According to ML-r2SCAN+rVV10 on a learned potential's paths, fluorine hopping between interstitial positions in LaOF (P4/nmm) (path: the easiest) has a migration barrier of 0.6 eV. At the ML-HSE06 on a learned potential's paths level, strontium hopping between interstitial positions in Sr2Ta2O7 (Fd-3m) (ion charge: 2, path: the easiest) shows a migration barrier of 1.4 eV. According to ML-r2SCAN+rVV10 on a learned potential's paths, hafnium hopping between interstitial positions in SrHfSnS5 (C2/m) (ion charge: 2, path: the easiest) has a migration barrier of 1.4 eV. At the ML-HSE06 on a learned potential's paths level, Pu migration by the interstitial mechanism in Gd6PuO12 (R-3) (charge: 2, path: the easiest) shows a migration barrier of 1.7 eV. According to ML-r2SCAN+U on a learned potential's paths, cobalt hopping between interstitial positions in CoNb2O6 (Pbcn) (ion charge: 2, path: the easiest) has a migration barrier of 1.6 eV. At the ML-r2SCAN on a learned potential's paths level, migration of the oxygen vacancy in Ba2ZnSeO6 (Fm-3m) (ion charge: -2, path: the easiest) shows a migration barrier of 0.9 eV. According to ML-r2SCAN on a learned potential's paths, Ba migration by the vacancy mechanism in Ba2InAlO5 (P63/mmc) (charge: 2, path: the easiest) has a migration barrier of 1.7 eV. According to ML-HSE06 on a learned potential's paths, migration of the tantalum vacancy in CsTa(PO4)2 (P212121) (ion charge: 1, path: the easiest) has a migration barrier of 2.3 eV. At the ML-HSE06 on a learned potential's paths level, migration of the tellurium vacancy in ScSb3Te6 (R-3m) (ion charge: -2, path: the easiest) shows a migration barrier of 1.3 eV. At the ML-r2SCAN+rVV10 on a learned potential's paths level, europium hopping between interstitial positions in Eu4OCl6 (P63mc) (ion charge: 2, path: the easiest) shows a migration barrier of 1.9 eV. According to ML-HSE06 on a learned potential's paths, sulfur hopping between interstitial positions in ordered CdTe0.25S0.75 (P-43m) (path: the easiest) has a migration barrier of 0.6 eV. At the ML-HSE06 on a learned potential's paths level, rubidium hopping between interstitial positions in RbGe6O3NH2I2 (P-1) (ion charge: 1, path: the easiest) shows a migration barrier of 0.4 eV. At the ML-HSE06 on a learned potential's paths level, migration of the strontium vacancy in Ba2SrWN4 (Fddd) (ion charge: 2, path: the easiest) shows a migration barrier of 2.2 eV. At the ML-r2SCAN on a learned potential's paths level, migration of the oxygen vacancy in Lu4Zr3O12 (P-1) (ion charge: -2, path: the easiest) shows a migration barrier of 0.8 eV. According to ML-r2SCAN+U on a learned potential's paths, titanium hopping between interstitial positions in SrNi2Ti2O7 (Fmm2) (ion charge: 1, path: the easiest) has a migration barrier of 1.8 eV. At the ML-HSE06 on a learned potential's paths level, migration of the oxygen vacancy in Lu2O3 (P21/c) (ion charge: -2, path: the easiest) shows a migration barrier of 0.8 eV. According to ML-HSE06 on a learned potential's paths, migration of the tin vacancy in Ca2SnS4 (Cmmm) (ion charge: 2, path: the easiest) has a migration barrier of 1.3 eV. According to ML-r2SCAN on a learned potential's paths, migration of the oxygen vacancy in In2CuO4 (P4/ncc) (ion charge: -2, path: the easiest) has a migration barrier of 0.7 eV. At the ML-r2SCAN on a learned potential's paths level, platinum hopping between interstitial positions in Co6RhPt (Fm-3m) (path: the easiest) shows a migration barrier of 0.7 eV. At the ML-HSE06 on a learned potential's paths level, migration of the carbon vacancy in C8H9N3O2 (P-1) (ion charge: 3, path: the easiest) shows a migration barrier of 1.0 eV. At the ML-HSE06 on a learned potential's paths level, migration of the indium vacancy in ordered InSb0.875P0.125 (F-43m) (ion charge: 3, path: the easiest) shows a migration barrier of 1.5 eV. At the ML-r2SCAN+rVV10 on a learned potential's paths level, migration of the strontium vacancy in Sr8PdGa2 (C2/m) (path: the easiest) shows a migration barrier of 0.4 eV. According to ML-HSE06 on a learned potential's paths, cadmium hopping between interstitial positions in CdSe (F-43m) (ion charge: 2, path: the easiest) has a migration barrier of 0.5 eV. At the ML-r2SCAN on a learned potential's paths level, migration of the oxygen vacancy in La2ZnIrO6 (C2221) (ion charge: -2, path: the easiest) shows a migration barrier of 0.9 eV. At the ML-r2SCAN on a learned potential's paths level, platinum hopping between interstitial positions in AgPt (Pm-3m) (path: the easiest) shows a migration barrier of 0.6 eV. According to ML-r2SCAN on a learned potential's paths, copper hopping between interstitial positions in Ni2PtCu (Cmmm) (path: the easiest) has a migration barrier of 0.3 eV. At the ML-r2SCAN on a learned potential's paths level, Te migration by the vacancy mechanism in FrTaTeO6 (Imma) (charge: 3, path: the easiest) shows a migration barrier of 2.7 eV. At the ML-r2SCAN on a learned potential's paths level, S migration by the vacancy mechanism in Y12Zn4BiSbS4 (P-6m2) (path: the easiest) shows a migration barrier of 2.5 eV. At the ML-HSE06 on a learned potential's paths level, migration of the lutetium vacancy in LuVO4 (I41/amd) (ion charge: 3, path: the easiest) shows a migration barrier of 2.4 eV. According to ML-r2SCAN on a learned potential's paths, oxygen hopping between interstitial positions in La2PtO2 (I4/mmm) (ion charge: 1, path: the easiest) has a migration barrier of 0.7 eV. At the ML-r2SCAN on a learned potential's paths level, Si migration by the interstitial mechanism in NiSi2 (Fm-3m) (path: the easiest) shows a migration barrier of 0.7 eV. According to ML-r2SCAN on a learned potential's paths, selenium hopping between interstitial positions in Ti2Se3 (P21/m) (path: the easiest) has a migration barrier of 0.3 eV.